A machine-learned model estimated all of the following values to approximate the stated functional; they are not calculations or measurements. Some random noise has been added.

The estimated r2SCAN+rVV10 data give the separation energy per unit area (after relaxation, impurity kept on the side that minimizes the energy) for the W(110)/B-terminated CuAl2-structured W₂B(001) junction incorporating 3.2 O atoms per square nanometre (remark: this method has passed no lab check, and failed one on pairs that react) as about 3.7 J/m2.
For the interface between Ga(010) and rutile-structured MgF₂(110) containing Cl at a coverage of 1.62 ML (remark: this method failed a lab check: a work of adhesion's change between two substrates), the estimated r2SCAN+rVV10 work of adhesion (energy per area to part the interface into relaxed surfaces, leaving the impurity where the energy is lower) is 0.3 J/m2.
Turning to the Mo(110)/aluminium diboride-structured ScB₂(101̄1) stack with a sheet density of 1.2e15 N atoms per cm² between the layers (remark: not checked against measurements), the estimated r2SCAN film-substrate work of separation (including relaxation, with the impurity remaining on the surface where it is more stable) amounts to 3.8 J/m2.
In the case of the Ru(0001)/fluorite-structured SrF₂(111) stack with Ti at a dose of 1.0e15 cm^-2 between the layers (remark: this method failed a lab check: a work of adhesion's change between two substrates), the work of separation from estimated r2SCAN+rVV10 is 1.2 J/m2.
Within the estimated r2SCAN+rVV10 approximation, the interfacial work of separation for a film of In(101) on ZrO₂(101) (tetragonal zirconia type) with O at a coverage of 0.25 ML at the interface (remark: this method failed a lab check: a work of adhesion's change between two substrates) takes the value 1.04 J/m2.
Based on estimated r2SCAN, the relaxed separation work for the Hf(0001)/ZrO₂(210) (polar orthorhombic hafnia type) stack with C at 0.50 monolayer coverage between the layers (remark: not checked against measurements) is estimated at 1.4 J/m2.
At the estimated r2SCAN+rVV10 level, the film-substrate work of separation (including relaxation, with the impurity remaining on the surface where it is more stable) for the Rh(111)/orthorhombic perovskite-structured LaScO₃(001) interface with S at an areal density of 9.7 nm^-2 (remark: this method failed a lab check: a work of adhesion's change between two substrates) is 0.39 J/m2.
For a system consisting of a film of Cu(111) on Ru-terminated caesium chloride-structured RuSi(111) with 6.8 atoms/nm² of B at the interface (remark: not checked against measurements), the estimated r2SCAN relaxed work of separation is about 2.89 J/m2.
The estimated r2SCAN number for the work of adhesion (energy per area to part the interface into relaxed surfaces, leaving the impurity where the energy is lower) of X2 oxyorthosilicate-structured Y₂SiO₅(1̄11) coated with Pd(001), with Cr impurities at 2.6e14 cm⁻² at the boundary (remark: not checked against measurements) is 1.1 J/m2.
The table lists the estimated r2SCAN+rVV10 relaxed work of separation for the Au(001)/rock salt-structured TaC(001) interface with 12.6 H atoms per square nanometre (remark: this method has passed no lab check, and failed one on pairs that react) as 1.4 J/m2.
The relaxed interfacial work of separation for the Sn(100)/ruthenium diboride-structured OsB₂(210) interface after the addition of 2.5 atoms/nm² of O (remark: this method has passed no lab check, and failed one on pairs that react), according to estimated r2SCAN+rVV10, is 1.5 J/m2.
With estimated r2SCAN, the relaxed separation work (lower of the values for leaving the impurity on the film or on the substrate) for the Sn(100)/MoSi-terminated A15-structured Mo₃Si(001) stack with 1.30 ML of Cl between the layers (remark: not checked against measurements) is 1.1 J/m2.
The table lists the estimated r2SCAN relaxed separation energy per unit area for Zr(0001) deposited over an amount of C equivalent to 1.08 ML on Ti-terminated aluminium diboride-structured TiB₂(0001) (remark: not checked against measurements) as 5.4 J/m2.
With estimated r2SCAN+rVV10, the work of adhesion (energy per area to part the interface into relaxed surfaces, leaving the impurity where the energy is lower) for Mg(0001) on rock salt-structured LiF(110) with O at an areal density of 10.2 nm^-2 between them (remark: this method failed a lab check: a work of adhesion's change between two substrates) is 1.0 J/m2.
Entry for the Sn(100)/lithium niobate-structured LiTaO₃(101̄0) stack with a sheet density of 3.6e14 N atoms per cm² between the layers (remark: not checked against measurements): estimated r2SCAN work of separation after relaxation = about 0.4 J/m2.
The short answer is that the estimated r2SCAN+rVV10 work of separation (relaxed, with the impurity staying on whichever surface gives the lower energy) for Ti(0001) in contact with niobium monoxide-structured NbO(110) across an interface containing 4.0 atoms/nm² of Cl (remark: this method has passed no lab check, and failed one on pairs that react) is about 2.3 J/m2.
Q: What is the estimated r2SCAN+rVV10 relaxed work of separation for the interface between W(110) and rhombohedral perovskite-structured LaAlO₃(112̄0) containing S at 0.42 monolayer coverage (remark: this method failed a lab check: a work of adhesion's change between two substrates)? A: 0.6 J/m2.
With estimated r2SCAN+rVV10, the work of separation (relaxed, with the impurity staying on whichever surface gives the lower energy) for an interface holding 6.9e14 atoms/cm² of S between Ag(111) and Ca-terminated orthorhombic perovskite-structured CaTiO₃(010) (remark: this method failed a lab check: a work of adhesion's change between two substrates) is about 0.7 J/m2.
